Approximate values from a learned model for known or invented materials:

When a single Ga ↔ P site swap in gallium orthophosphate (GaPO₄) (space group I4₁) (charge: 0) is calculated with ML-r²SCAN+rVV10, the energy cost of swapping two nearby atoms is 2.85 eV.
When the (201̄) facet of V₂Fe₂N₃ (space group C2/m) is calculated with ML-r2SCAN meta-GGA, the surface energy σ is 1.47 J/m^2.
We ran ML-r²SCAN+rVV10 with HSE06 band edges on the hexagonal CuScO₂(101̄0)/cubic SrSe(100) heterojunction and found that its E_v(CuScO₂) - E_v(SrSe) is -0.66 eV.
When bromine substituting for sulfur (BrS) in Zn₄BeS₅ (space group I4̄m2) (in the growth that favours it most) is calculated with ML-r²SCAN with HSE06 band edges (remark: further charges may be stable), the energy of defect formation with the Fermi level at the gap centre is 0.55 eV.
When Y₃CrO₆ (space group P3̄m1) is calculated with ML-r2SCAN meta-GGA, the conduction-band effective mass is 2.9 m₀.
When a neutral O vacancy in Na3CuO2 (space group Ibam) (O-rich) is calculated with ML-r2SCAN meta-GGA, the energy of formation is 4.80 eV.
When a Sn₃Ir electrode on a-HfO₂ is calculated with ML-r2SCAN meta-GGA (remark: a learned potential made the glass; this method failed a lab check), the EWF is 4.24 eV.
When β-Al₀.₂₅In₀.₅Ga₁.₂₅O₃/β-Ga₁.₇₅Al₀.₂₅O₃ (substrate: β-Al₁.₂₅In₀.₂₅Ga₀.₅O₃(2̄01)) is calculated with an ML model of a dielectric-dependent hybrid+SOC (remark: this method failed a lab check), the E_c(β-Al₀.₂₅Ga₁.₇₅O₃) - E_c(β-Al₀.₂₅In₀.₅Ga₁.₂₅O₃) is 0.27 eV.
When the NiSi₂(110)/1L WSSe (S side down) junction is calculated with ML-r²SCAN+rVV10 with HSE06 band edges (remark: this method failed a lab check), the Schottky barrier height for electrons is 0.87 eV.
When the rhombohedral CaPtF₆(011̄2)/trigonal BaMg₂Sb₂(0001) heterojunction, coincidence cell 2 is calculated with ML-r²SCAN+rVV10 with HSE06 band edges, the E_v(CaPtF₆) - E_v(BaMg₂Sb₂) is -3.64 eV.
We ran ML-r²SCAN+rVV10 on the (110) surface of CeI2Br6 (space group C2/c) and found that its surface energy σ is 0.14 J/m^2.
We ran ML-r²SCAN with HSE06's shift on a-Se₃₉Bi₂₇Ag₂₀Hf₁₄ (remark: a learned potential made the glass; this method failed a lab check) and found that its estimated optical band gap (Tauc) is 1.21 eV.